Machine-learning estimates, not calculations

Compound & Method & Remark & Work of separation [J/m²] \\
\hline
LaZn(110)/RbO(011) junction & estimated r²SCAN+rVV10 & this method failed a lab check: work of separation & 0.61 \\
I-4 Zr3Te(100) on Im-3m W(100) & estimated r²SCAN+rVV10 & - & 4.51 \\
NiSb2(010)/NaTmS2(0001) junction & estimated r²SCAN+rVV10 & this method failed a lab check: work of separation & 0.38 \\
Pm-3m LaPb3(111) on R-3m RbSmO2(0001) & estimated r²SCAN+rVV10 & this method failed a lab check: work of separation & 0.45 \\
Os(0001) on top of ZrN(001) (rock salt type) & estimated r²SCAN+rVV10 & this method has passed no lab check, and failed one on pairs that react & 3.22 \\
FeAs2(010)/BaCO3(100) junction & estimated r²SCAN+rVV10 & - & 0.7 \\
Os(0001) on top of CaTiO3(001) (orthorhombic perovskite type) & estimated r²SCAN+rVV10 & this method failed a lab check: a work of adhesion's change between two substrates & 1.51 \\
CaP(10-10)/AgI(110) junction & estimated r²SCAN+rVV10 & - & 1.08 \\
Nb(110) on top of Mo2N(100) (anti-anatase type) & estimated r²SCAN+rVV10 & this method has passed no lab check, and failed one on pairs that react & 4.1 \\
tetragonal MoO2(001)/Ag2SiO3(001) junction & estimated r²SCAN+rVV10 & this method failed a lab check: work of separation & 1 \\
Pnma SrHfO3(010) on Pm-3m KZnF3(110) & estimated r²SCAN+rVV10 & - & 1.01 \\
LaPt2(110)/PrMg(110) junction & estimated r²SCAN+rVV10 & - & 2.66 \\